Machine-learning estimates, not calculations

formula, symmetry, system, method, result
3C-SiC, F-43m, In in place of one Si atom paired with an O atom at an interstitial site, estimated HSE06, reaction energy gain for In_Si(-1) + O_i(0) → In_Si–O_i(-1) -0.11 eV
polar orthorhombic HfO2, -, Cd_Hf-Ti_Hf pair, estimated HSE06, E_B (neutral) 0.39 eV